Calculated results with some random noise added

compound  symmetry  case  functional  remark  result
rock-salt MgO  -  F_O-N_O pair  approximate HSE06  -  energy released by the reaction F_O(+1) + N_O(0) → F_O–N_O(+1) 0.19 eV
ferroelectric orthorhombic HfO2  -  Sc on Hf's site next to interstitial H  approximate HSE06  -  transition level above valence band (0/-2) 4.08 eV
anatase TiO2  I41/amd  nearest-neighbor pair of the Ti vacancy and a F_O substitution  approximate HSE06  the host may rearrange around F_O–v_Ti(+2); the host may rearrange around F_O–v_Ti(+1)  transition level above valence band (+2/+1) 0.31 eV
rhombohedral LaAlO3  -  Hf on Al's site next to a vacancy of O  approximate HSE06  -  fixed-charge binding energy (q = +2) -0.22 eV
wurtzite AlN  -  nearest-neighbour pair of C occupying one N site and the B-on-Al substitution  approximate HSE06  B_Al–C_N(+3) has rearranged away from the named sites  binding energy (positive if they attract) (B_Al(+1) + C_N(+1) + h⁺ → B_Al–C_N(+3)) 2.58 eV
zinc-blende InP  F-43m  nearest-neighbor pair of Se in place of one P atom and P in place of one In atom  approximate HSE06  -  charge-neutral pair binding energy 0.84 eV
wurtzite GaN  P63mc  Cd on the Ga site  approximate HSE06  -  transition level above valence band (0/-1) 0.23 eV
hexagonal La2O3  P-3m1  Ge replacing a La atom paired with Ge substituting for La  approximate HSE06  the host may rearrange around Ge_La–Ge_La(+3)  binding energy (positive if they attract) (Ge_La(+1) + Ge_La(+1) + h⁺ → Ge_La–Ge_La(+3)) 0.22 eV
β-Si3N4  -  1NN complex of the Hf_Si substitutional defect with a single B atom replacing Si  approximate HSE06  -  thermodynamic 0/-1 level above the valence band 0.23 eV
diamond cubic Si  Fd-3m  interstitial F as a nearest neighbour of the H_i defect  approximate HSE06  -  binding energy for E_F pinned at mid-gap 1.09 eV
bulk 2H-MoS2  -  C on S's site next to Ti on Mo's site  approximate HSE06  -  energy of the 0/-1 transition above the valence band top 0.25 eV
wurtzite ZnO  -  complex of Mg in place of one Zn atom and Si substituting for Zn  approximate HSE06  -  binding energy (positive if they attract) (Fermi level at mid-gap) 0.1 eV
β-Ga2O3  -  nearest-neighbour configuration of C on the O sublattice and Hf occupying one Ga site  approximate HSE06  the host may rearrange around C_O–Hf_Ga(+2)  ε(+2/+1) referenced to the valence band edge 2.2 eV
crystalline InGaZnO4, with Ga and Zn ordered in rows  -  interstitially diffusing Ti in the +4 charge state  approximate r2SCAN  In r2SCAN a form with the displaced host atom further from the guest, or the host further rearranged, lies up to 0.9 eV below the lowest compact form  migration barrier (along [0 1 0]) 1.93 eV
CdTe  F-43m  vanadium migration by the interstitial mechanism, zinc-blende, charge +2, unpaired electrons: 3  approximate r2SCAN meta-GGA  The search reached its limit of time before it had tried every likely hop, so a lower path is likelier than usual; By the program's test, r2SCAN's top is a crossing of two electronic states, and not a smooth saddle  Em (3D) 0.82 eV
zircon, ZrSiO4  -  nearest-neighbour configuration of a vacant O site and a single O vacancy  approximate HSE06  -  ε(0/-2) − E_V 5.54 eV
4H-SiC  -  Se_Si + V_Si complex carrying total charge +1, unpaired electrons: 1  approximate HSE06  -  long-range migration barrier (within the (0 0 1) plane) 6.45 eV
corundum (Al2O3)  -  substitutional C on the Al site in the first coordination shell of a single Ca atom replacing Al  approximate HSE06  the host may rearrange around C_Al–Ca_Al(+2)  binding energy (positive if they attract) (C_Al(+1) + Ca_Al(+1) → C_Al–Ca_Al(+2)) 1.18 eV
monoclinic ZrO2  P21/c  complex of La on the Zr sublattice and La on the Zr sublattice at nearest-neighbour separation  approximate HSE06  the host may rearrange around La_Zr–La_Zr(+2); the host may rearrange around La_Zr(+1)  energy lowering upon pairing, La_Zr(+1) + La_Zr(+1) → La_Zr–La_Zr(+2) 0.52 eV
HfZrO4  Pc  one Ga atom in place of a host Hf atom and Y substituting for Hf on neighbouring sites, an ordered alloy  approximate HSE06  the host may rearrange around Ga_Hf–Y_Hf(+1); the host may rearrange around Ga_Hf–Y_Hf(0)  ε(+1/0) − E_V 0.8 eV
zinc-blende GaAs  -  nearest-neighbour configuration of Zn substituting for Ga and one N atom in place of a host As atom  approximate HSE06  -  binding energy for all-neutral constituents 0.02 eV
GaSb  F-43m  F interstitial [-1], zinc-blende  approximate HSE06  -  kinetic barrier to long-range diffusion (in all three dimensions) 0.95 eV
rutile GeO2  -  N on O's site next to interstitial H  approximate HSE06  N_O–H_i(+4) may not be converged  energy lowering upon pairing, N_O(+3) + H_i(+1) → N_O–H_i(+4) -1.08 eV
α-quartz SiO2  -  C substituting for Si as a nearest neighbour of one S atom in place of a host O atom  approximate HSE06  C_Si–S_O can rearrange into a lower defect  location of ε(0/-1) above the valence band edge 7.57 eV
bixbyite In2O3  -  In monovacancy and the H interstitial on neighbouring sites  approximate HSE06  -  pair binding energy (v_In(-3) + H_i(+1) → v_In–H_i(-2)) 2.28 eV
BN  F-43m, cubic  interstitial vanadium diffusion, zinc-blende, charge state +2, unpaired electrons: 3  approximate r2SCAN meta-GGA  If the spin changes on the way, to 1 unpaired electrons, the barrier in r2SCAN could be as low as 1.42 eV; If the spin changes on the way, to 1 unpaired electrons, the barrier in HSE06 could be as low as 1.44 eV  3D migration barrier 1.97 eV
diamond  -  arsenic in place of one carbon atom next to phosphorus substituting for carbon  approximate HSE06  As_C–P_C(0) has rearranged away from the named sites; the host may rearrange around As_C–P_C(0)  charge-conserving binding energy for As_C(0) + P_C(0) → As_C–P_C(0) 2.01 eV
diamond-cubic Ge  Fd-3m  Ge vacancy  approximate HSE06  at or just beyond a band edge in HSE06  thermodynamic +1/0 level above the valence band -0.43 eV
rutile SnO2  P42/mnm  F_O-In_Sn complex  approximate HSE06  -  binding energy of the complex formed via F_O(+1) + In_Sn(-1) → F_O–In_Sn(0) 0.54 eV